ML estimates for materials that may not exist:

Task: estimate the ML-HSE06+D3 result for a neutral sulfur vacancy (VS) in GeMoS4 (Pmma) (S-rich).
Answer: formation energy 1.95 eV

Task: estimate the ML-DFT (r2SCAN) result for a neutral O vacancy in Hf2TeO6 (P21/c) (O-rich).
Answer: formation energy 3.75 eV

Task: estimate the ML-DFT (r2SCAN) result for a neutral rhodium vacancy (VRh) in TiMnRhAl (I-4m2) (Rh-rich).
Answer: formation energy 2.97 eV

Task: estimate the ML-DFT (r2SCAN) result for a neutral gallium vacancy (Vac(Ga)) in VAuGa2 (P4/mmm) (Ga-rich).
Answer: formation energy 0.62 eV

Task: estimate the ML-DFT (r2SCAN) result for a neutral nickel vacancy (VNi) in Ni2InAlO5 (P21) (Ni-rich).
Answer: formation energy 3.28 eV

Task: estimate the ML-DFT (r2SCAN) result for a neutral silicon vacancy (VSi) in UIr2Si2 (I4/mmm) (Si-rich).
Answer: formation energy 3.00 eV

Task: estimate the ML-DFT (r2SCAN) result for a neutral oxygen vacancy (Vac(O)) in GaVO4 (P2/c) (O-rich).
Answer: formation energy 3.10 eV

Task: estimate the ML-r²SCAN+rVV10 result for a neutral scandium vacancy (VSc) in Sc2BiSe (P-6m2) (Sc-rich).
Answer: formation energy 1.23 eV

Task: estimate the ML-r²SCAN+rVV10 result for a neutral sulfur vacancy (VS) in Ba2Sr2Bi2S (I4/mmm) (S-rich).
Answer: formation energy 5.04 eV

Q: What does ML-DFT (r2SCAN) give for a neutral O vacancy in Sr2Ge3O8 (P63mc) (O-rich)?
A: The formation energy is 4.08 eV.

Task: estimate the ML-DFT (r2SCAN) result for a neutral O vacancy in Ca16Hf15TeO48 (P1) (O-rich).
Answer: formation energy 4.91 eV

Q: What does ML-DFT (r2SCAN) give for a neutral gold vacancy (VAu) in La2AuRh3Si4 (P-4m2) (Au-rich)?
A: The formation energy is 1.28 eV.

Task: estimate the ML-DFT (r2SCAN) result for a neutral Ga vacancy in BiGa3O6 (Pca21) (Ga-rich).
Answer: formation energy 7.57 eV

Task: estimate the ML-DFT (r2SCAN) result for a neutral silicon vacancy (VSi) in Zr3Si (I4/mcm) (Si-rich).
Answer: formation energy 3.78 eV

Q: What does ML-DFT (r2SCAN) give for a neutral silicon vacancy (VSi) in Sb2SiO5 (P21) (Si-rich)?
A: The formation energy is 11.57 eV.

Task: estimate the ML-DFT (r2SCAN) result for a neutral nitrogen vacancy (VN) in Mg3InBN4 (R3) (N-rich).
Answer: formation energy 2.10 eV

Task: estimate the ML-r²SCAN+rVV10 result for a neutral lead vacancy (VPb) in ordered PbSe0.2S0.8 (R-3m) (Pb-rich).
Answer: formation energy 1.76 eV

Q: What does ML-DFT (r2SCAN) give for a neutral carbon vacancy (Vac(C)) in V4CoC4 (I4/mmm) (C-rich)?
A: The formation energy is 0.30 eV.

Q: What does ML-DFT (r2SCAN) give for a neutral S vacancy in Fr2Pd3S4 (Fmmm) (S-rich)?
A: The formation energy is 2.40 eV.

Q: What does ML-r²SCAN+rVV10 give for a neutral tellurium vacancy (VTe) in Sr12Ca4BiAs3Te10 (R3m) (Te-rich)?
A: The formation energy is 4.66 eV.

Q: What does ML-DFT (r2SCAN) give for a neutral magnesium vacancy (VMg) in Zn7Mg45 (C2/m) (Mg-rich)?
A: The formation energy is 0.32 eV.

Q: What does ML-DFT (r2SCAN) give for a neutral carbon vacancy (VC) in TiHfZnC (P63mc) (C-rich)?
A: The formation energy is 3.27 eV.

Task: estimate the ML-r²SCAN+rVV10 result for a neutral Se vacancy in Ta3Ni2Mo9Se6S19 (Cm) (Se-rich).
Answer: formation energy 2.70 eV

Task: estimate the ML-DFT (r2SCAN) result for a neutral tellurium vacancy (VTe) in Li3Ca6Al3Sb4Te3As2 (P2/m) (Te-rich).
Answer: formation energy 4.39 eV

Task: estimate the ML-DFT (r2SCAN) result for a neutral C vacancy in Mo2Ge2C (P63/mmc) (C-rich).
Answer: formation energy 0.53 eV

Q: What does ML-r²SCAN+rVV10 give for a neutral tellurium vacancy (VTe) in La2SbTe3 (P4/nmm) (Te-rich)?
A: The formation energy is 1.74 eV.

Q: What does ML-DFT (r2SCAN) give for a neutral tantalum vacancy (VTa) in Ca2Ta6Cu3Br2O19 (P21/c) (Ta-rich)?
A: The formation energy is 13.53 eV.

Task: estimate the ML-DFT (r2SCAN) result for a neutral platinum vacancy (VPt) in CeNiPt3 (Pnma) (Pt-rich).
Answer: formation energy 1.30 eV

Q: What does ML-DFT (r2SCAN) give for a neutral scandium vacancy (VSc) in ScPt3 (Pm-3m) (Sc-rich)?
A: The formation energy is 5.56 eV.

Task: estimate the ML-DFT (r2SCAN) result for a neutral oxygen vacancy (VO) in CsRb3Si6Sn2O18 (P63/m) (O-rich).
Answer: formation energy 5.23 eV

Task: estimate the ML-DFT (r2SCAN) result for a neutral nitrogen vacancy (VN) in YGaN2 (Pnma) (N-rich).
Answer: formation energy 2.65 eV

Q: What does ML-DFT (r2SCAN) give for a neutral oxygen vacancy (VO) in pyrochlore Ho2Ru2O7 (O-rich)?
A: The formation energy is 4.05 eV.